Values estimated by a neural network for known or invented materials

ML-r2SCAN+rVV10 run on amorphous In–Te–Se (3 at.% In, 85 at.% Te and 12 at.% Se) (remark: a learned potential made the glass) finished: energy of formation ΔEf = 0.1 eV/atom
ML-r2SCAN+rVV10 run on CuSc2PoO6 (space group Pnma) finished: formation energy from the elements = -2.4 eV/atom
ML-HSE06 + SOC run on In0.5Al0.5As0.5Sb0.5–AlxGa1−xSb (x = 0.75) heterointerface grown on GaSb(001) (remark: this method failed a lab check) finished: hole barrier from In0.5Al0.5As0.5Sb0.5 into Al0.75Ga0.25Sb = -0.2 eV
ML-r2SCAN+rVV10 run on amorphous SiBOx (Si:B = 96:4) (remark: a learned potential made the glass) finished: energy of formation ΔEf = -3.0 eV/atom
ML-HSE06 + SOC run on Al0.0625Ga0.9375N/Mg0.375Zn0.625O on GaN(0001) (remark: this method failed a lab check) finished: hole barrier from Al0.0625Ga0.9375N into Mg0.375Zn0.625O = 0.2 eV
ML-hybrid DFT (HSE06) run on LaGaOSe2 (space group Pca2_1), (010) facet, from the bulk band edges finished: ionisation energy = 7.2 eV
ML-r2SCAN+U run on Cs2MoOCl5 (space group Cmcm), (010) facet, from the bulk band edges finished: ionisation energy = 6.0 eV
ML-DFT (r2SCAN) run on K3Na2CuF9 (space group P21/m), (10-1) surface finished: electron work function = 6.4 eV
ML-hybrid DFT (HSE06) run on Tl2Ti2O7 (space group Pnma) finished: predicted bandgap energy = 2.1 eV
ML-DFT (r2SCAN) run on RbNi2MnO4(OH)4 (space group P1) finished: G = 22 GPa
ML-r2SCAN+rVV10 run on IrTeS (space group Pbca), (001) facet finished: ionisation energy = 5.1 eV
ML-DFT (r2SCAN) run on Ti3WN6 (space group Ia-3), (111) surface finished: ionisation energy = 5.8 eV